* amorphous Zr82La18 oxide: ML-r2SCAN with HSE06's shift (remark: a learned potential made the glass; this method failed a lab check) predicted Tauc gap 5.15 eV
* Hf0.34Si0.32Y0.22Ti0.12O1.89 glass: ML-r2SCAN with HSE06's shift (remark: a learned potential made the glass; this method failed a lab check) predicted Tauc gap 4.51 eV
* Zr0.84Si0.16Ox glass: ML-r2SCAN with HSE06's shift (remark: a learned potential made the glass; this method failed a lab check) predicted Tauc gap 5.20 eV
* Sb0.35Hf0.3Te0.2Se0.15 glass: ML-r2SCAN with HSE06's shift (remark: a learned potential made the glass; this method failed a lab check) predicted Tauc gap 1.25 eV